# Approximate values from a learned model for known or invented materials

Formula; Symmetry; Functional; Sunlight absorbed by an opaque piece [%]
tetragonal Bi₆La₃Zr₂; I4/mmm; ML-r2SCAN; 49.3
monoclinic GePdRhTi; C2/m; ML-r2SCAN; 44.9
triclinic Mo₉Pd₁₆SiTa₃Zn₃; P-1; ML-r2SCAN; 36.0
tetragonal Al₄BaGaSi₂; P4/mmm; ML-r2SCAN; 40.2
monoclinic As₃Pd₁₂Ru₄Ta₈; Pm; ML-r2SCAN; 43.5
triclinic Cr₂Mn₂Pt₁₀ScTa; P-1; ML-r2SCAN; 39.3
monoclinic Ga₆PdY₂; C2/m; ML-r2SCAN; 37.6
monoclinic PtSb₃Te; P2₁/m; ML-r2SCAN+rVV10; 39.4
tetragonal AlGa₅In; P4/mmm; ML-r2SCAN; 11.9
cubic InRh₃; Pm-3n; ML-r2SCAN; 29.1
triclinic Ag₂Fe₇Y₃; P1; ML-r2SCAN; 40.4
Sr2Li5Cu10SnPd18; I4/mmm; ML-r2SCAN; 38.8
hexagonal GaY₂; P6₃/mmc; ML-r2SCAN; 49.6
hexagonal Co₃OTi₂; P6₃/mmc; ML-r2SCAN; 39.3
rhombohedral CuMgRh₂Sc₄; R-3m; ML-r2SCAN; 44.0
triclinic B₃GaPdPt₆Zr; P1; ML-r2SCAN; 45.6
ScPdAl3; Pnma; ML-r2SCAN; 41.5
hexagonal Ge₂MnRe; P6₃/mmc; ML-r2SCAN; 47.8
tetragonal La₂MgZr; P4/mmm; ML-r2SCAN; 31.5
hexagonal Cu₆Nb₆Sr; P6/mmm; ML-r2SCAN; 36.6
orthorhombic HgSr₅Ta₅; Pccm; ML-r2SCAN; 46.9
SrIrAl4Si2; P4/mmm; ML-r2SCAN; 47.3
Sc3Ir4Ga4; I-43m; ML-r2SCAN; 47.9
Sc4Pd2Sn5; I-43m; ML-r2SCAN; 41.4